These calculated values have been blurred a little, so none is exact

Q: What does approximate HSE06 give for B on Al's site next to O on N's site in 2H-AlN?
A: The binding energy with pair and constituents neutral is 1.17 eV.

Task: estimate the approximate HSE06 result for B on Si's site next to N on O's site in hafnon (HfSiO4).
Answer: binding energy (positive if they attract) (B_Si(-1) + N_O(0) → B_Si–N_O(-1)) 0.14 eV

Q: What does approximate HSE06 give for a nearest-neighbor pair of a H interstitial and a missing Se atom in sphalerite ZnSe?
A: The equilibrium binding energy at mid-gap is 1.6 eV.

Q: What does approximate HSE06 give for a single O interstitial and a single C atom replacing Al side by side in α-Al2O3?
A: The binding energy (attraction positive) for C_Al(+1) + O_i(-2) → C_Al–O_i(-1) is 3.36 eV.